Within ML-HSE06 with spin–orbit coupling, the GaP0.0625As0.9375/AlSb0.5As0.5 interface, coherently strained to (001)-oriented InAs (remark: this method failed a lab check) is found to have a hole barrier from GaAs0.9375P0.0625 into AlAs0.5Sb0.5 of 0.34 eV.
Within ML-r²SCAN+rVV10, Zn2SbI [I-42d] (temperature: 300) is found to have an isotope-pure κ_ph at T = 300 K, averaged over directions (BTE, r2SCAN) of 0.89 W/m-K.